Surrogate-model predictions

Formula, Theory, Remark, Work of separation [J/m²]
PtCoO2(11-20)/silver subfluoride (01-11), ML-estimated r2SCAN+rVV10, -, 1.95
Cmcm ZrSi(010) on I4/mmm Ba4Sb2O(001), ML-estimated r2SCAN+rVV10, this method failed a lab check: work of separation, 0.98
MgPdF6(0001)/rubidium sulfide (111), ML-estimated r2SCAN+rVV10, -, 1.12
KTbS2(10-14)/lead fluoride (110), ML-estimated r2SCAN+rVV10, -, 0.71
Cu(111) on PtCoO2(01−12) (delafossite structure), ML-estimated r2SCAN+rVV10, "this method has passed no lab check, and failed one on pairs that react", 2.24
B-terminated molybdenum diboride (0001) covered by lead(111), ML-estimated r2SCAN+rVV10, "this method has passed no lab check, and failed one on pairs that react", 1.52
potassium chloride (110) covered by cerium(111), ML-estimated r2SCAN+rVV10, this method failed a lab check: a work of adhesion's change between two substrates, 0.6
LuMg(100)/lanthanum nitride (100), ML-estimated r2SCAN+rVV10, this method failed a lab check: work of separation, 2.7
ScAlN2(110) [wurtzite (10-10)]/AlInAs2(112) [zincblende (110)], ML-estimated r2SCAN+rVV10, -, 1.39
tantalum(V) nitride (011) covered by rhenium(0001), ML-estimated r2SCAN+rVV10, this method failed its lab check, 2.07
Pnma TiB(001) on R-3 CaSnF6(01-12), ML-estimated r2SCAN+rVV10, this method failed a lab check: work of separation, 3.63
Cr5B3(112)/tantalum iridium telluride (001), ML-estimated r2SCAN+rVV10, -, 2.07